At the ML-r²SCAN+rVV10 shifted to the HSE06 gap level, C8H8Br2CoN2S2 (space group #15) shows a birefringence at a wavelength of 589 nm of 0.42. At the ML-r²SCAN+U+rVV10 shifted to the HSE06 gap level, MnIn2At2F2 (space group #57) shows a birefringence at a wavelength of 589 nm of 0.54. At the ML-r²SCAN shifted to the HSE06 gap level, Rb2Sc2SeS3 (space group #5) shows a birefringence at a wavelength of 589 nm of 0.132. According to ML-r²SCAN+rVV10 shifted to the HSE06 gap, Cs2PdI4 (space group P4/mmm) has a birefringence at a wavelength of 589 nm of 0.44. According to ML-r²SCAN shifted to the HSE06 gap, potassium dimolybdate (K2Mo2O7) (space group #12) has a birefringence at a wavelength of 589 nm of 0.096. According to ML-r²SCAN+rVV10 shifted to the HSE06 gap, CsLiUP2S8 (space group R-3c) has a birefringence at a wavelength of 589 nm of 0.154. At the ML-r²SCAN shifted to the HSE06 gap level, Sc2TiSm2Se6 (space group #2) shows a birefringence at a wavelength of 589 nm of 0.46. According to ML-r²SCAN shifted to the HSE06 gap+SOC, BaSrH4O4 (space group #12) has a birefringence at a wavelength of 589 nm of 0.029.